Estimates, from a fitted model

ML-estimated band gap [electron-volts]:
Al0.1B0.9N, 5.72
Sm2Be2SiO7, 6.52
I-42d Zn0.2Cd0.8Cl2, 5.22
Nd2Se0.2O2.8, 4.13
Bi0.32Sb1.68Te3, 0.19
CuBe2SbTe4, 0.81
Si0.04Sn0.96P2, 1.05
Ba2NaIn3Te2Se5, 2.05
KInSi3Se8, 2.52
TlAl0.03In0.97S2, 2.40
Al0.7Ga0.3As0.56Sb0.44, 1.47
P-1 C10H8Cl3NCo0.2O0.8S, 2.35
rubidium copper aluminum telluride RbCu4Al5Te12, 1.27
PrBi0.3Sc0.7O3, 3.42
K2As2Au2Se6, 1.62
Cd1.45In1.1Ir0.45O3.85Se0.15, 2.12
SrLi2SnSe4, 2.25
ZnS0.87Se0.13, 3.31
iron bismuth sulfide Fe0.2Bi1.8S3, 0.78
aluminum gallium oxide Al1.34Ga0.66O3, 7.08
Al0.66In0.34As, 1.93
Ba3GaTe4Cl, 1.94
Fe2GaP3O12, 2.85
Rb0.06Cs0.94SmGeSe4, 2.25